Properties predicted by machine learning.

hexagonal BaMgOTe (space group P63mc)
functional: ML-rev-vdW-DF2
formation energy: -2.04 eV/atom

monoclinic C6H8AgIN2 (space group P21/m)
functional: ML-r2SCAN+rVV10
electron effective mass: 3.3 m_e